Machine-learning estimates, not calculations

4H-SiC, antimony on the carbon site beside germanium in place of one silicon atom by surrogate HSE06 => energy released by the reaction Ge_Si(0) + Sb_C(+1) → Ge_Si–Sb_C(+1) -0.14 eV
wurtzite GaN, Li substituting for Ga paired with a Cl atom at an interstitial site by estimated HSE06 => stabilization energy of the pair in Li_Ga(-2) + Cl_i(+1) → Li_Ga–Cl_i(-1) 2.43 eV
diamond, N_i interstitial beside substitutional Cl on the C sublattice by surrogate HSE06 => binding energy (positive if they attract) (between neutral defects) 4.52 eV
wurtzite AlN, Se-on-N substitution paired with a vacant Al site at nearest-neighbour distance by estimated HSE06 => complex binding energy for total charge 0 3.45 eV
diamond cubic Si (Fd-3m), P on the Si sublattice with the Ni_i defect as its nearest neighbour by ML-HSE06 => charge-conserving binding energy for P_Si(+1) + Ni_i(0) → P_Si–Ni_i(+1) -0.08 eV
wurtzite BeO, interstitial K atom and Si occupying one O site on neighbouring sites by ML-estimated HSE06 => reaction energy gain for Si_O(+6) + K_i(+1) → Si_O–K_i(+7) -2.27 eV
α-quartz SiO2, substitutional Al on the Si site with a vacancy left by a missing Si atom as its nearest neighbour by ML-predicted HSE06 => stabilization energy of the pair in Al_Si(0) + v_Si(0) → Al_Si–v_Si(0) 1.82 eV
monoclinic HfO2, nearest-neighbor pair of an extra, interstitial Fe atom and Ba replacing a Hf atom by estimated HSE06 => association energy for Ba_Hf(-2) + Fe_i(+2) → Ba_Hf–Fe_i(0) 1.51 eV
α-Al2O3, C in place of one Al atom next to Sn substituting for Al by estimated HSE06 => fixed-charge binding energy (q = +2) 0.37 eV
beta-Ga2O3 (C2/m), first-neighbour pair formed by an interstitial Ga atom and Mg at a site normally held by Ga by ML-predicted HSE06 => complex binding energy for total charge +2 2 eV
wurtzite ZnO, complex of a phosphorus atom occupying an oxygen site and phosphorus substituting for zinc by ML-predicted HSE06 => charge-conserving binding energy for P_O(-1) + P_Zn(+3) → P_O–P_Zn(+2) 2.56 eV
zinc-blende SiGe, Be atom occupying a Si site next to a vacant Si site, an ordered alloy by surrogate HSE06 => binding energy (positive if they attract) (Be_Si(-2) + v_Si(+1) + h⁺ → Be_Si–v_Si(0)) 0.9 eV